# Surrogate-model predictions for possibly hypothetical materials

## Mg5AgGa2 in Pc
ML-r2SCAN meta-GGA results
unscreened free-carrier plasma energy ħω_p: 4.89 eV

## Tm₆Ge₂Te₃S in C2/m
ML-r2SCAN+rVV10 results
unscreened free-carrier plasma energy ħω_p: 3.56 eV

## Ba₃Sc₃As₄ in F-43m
ML-r2SCAN+rVV10 results
unscreened free-carrier plasma energy ħω_p: 1.41 eV

## Ba2ZnAl7 in P-4m2
ML-r2SCAN meta-GGA results
unscreened free-carrier plasma energy ħω_p: 3.64 eV

## TiMnCoGa in Pmmm
ML-r2SCAN meta-GGA results
unscreened free-carrier plasma energy ħω_p: 2.87 eV

## La₄Sc₃Ag₂ in C2/m
ML-r2SCAN meta-GGA results
unscreened free-carrier plasma energy ħω_p: 2.18 eV

## ScAg₂Au₁₀ in Fmmm
ML-r2SCAN meta-GGA results
unscreened free-carrier plasma energy ħω_p: 5.02 eV

## Hf₆ZnIn in Pm-3
ML-r2SCAN meta-GGA results
unscreened free-carrier plasma energy ħω_p: 3.33 eV

## BaCa₂Au₄ in Immm
ML-r2SCAN meta-GGA results
unscreened free-carrier plasma energy ħω_p: 3.79 eV

## Mg2ZrTi6Rh3 in P4/mmm
ML-r2SCAN meta-GGA results
unscreened free-carrier plasma energy ħω_p: 2.59 eV

## YRhGa in P-62m
ML-r2SCAN meta-GGA results
unscreened free-carrier plasma energy ħω_p: 3.48 eV

## SrOs₄As₁₂ in Im-3
ML-r2SCAN meta-GGA results
unscreened free-carrier plasma energy ħω_p: 1.75 eV

## Ca₂In₉NiAg in P4/mmm
ML-r2SCAN meta-GGA results
unscreened free-carrier plasma energy ħω_p: 5.35 eV

## Cu₂Sr₃Sn₂ in C2/m
ML-r2SCAN meta-GGA results
unscreened free-carrier plasma energy ħω_p: 2.63 eV

## Ti6BTe2 in P-62m
ML-r2SCAN meta-GGA results
unscreened free-carrier plasma energy ħω_p: 1.93 eV

## Sr2IrAu2 in C2/m
ML-r2SCAN meta-GGA results
unscreened free-carrier plasma energy ħω_p: 2.84 eV

## BaRuSn₄ in I4/mcm
ML-r2SCAN meta-GGA results
unscreened free-carrier plasma energy ħω_p: 2.05 eV

## CaPtIn₂ in Cmcm
ML-r2SCAN meta-GGA results
unscreened free-carrier plasma energy ħω_p: 4.86 eV

## Zr₄GeC₃ in P6₃/mmc
ML-r2SCAN meta-GGA results
unscreened free-carrier plasma energy ħω_p: 4.17 eV

## ZrNb2Ga2 in P4/mbm
ML-r2SCAN meta-GGA results
unscreened free-carrier plasma energy ħω_p: 4.13 eV

## HfZr₂Au₂ in R-3m
ML-r2SCAN meta-GGA results
unscreened free-carrier plasma energy ħω_p: 3.01 eV

## Y₂NiGa₇ in P4mm
ML-r2SCAN meta-GGA results
unscreened free-carrier plasma energy ħω_p: 3.49 eV

## Ti₇Al₇Co₂Pt in R3m
ML-r2SCAN meta-GGA results
unscreened free-carrier plasma energy ħω_p: 1.64 eV

## VIr₆Al₅ in Immm
ML-r2SCAN meta-GGA results
unscreened free-carrier plasma energy ħω_p: 2.79 eV